Properties predicted by machine learning for known or invented materials

Within ML-r2SCAN+rVV10, amorphous Zn54La39Zr7 oxide (remark: a learned potential made the glass) is found to have an elastic modulus of 83 GPa. Within ML-r2SCAN+rVV10, amorphous Si89Zr8La3 oxide (remark: a learned potential made the glass) is found to have an elastic modulus of 65 GPa.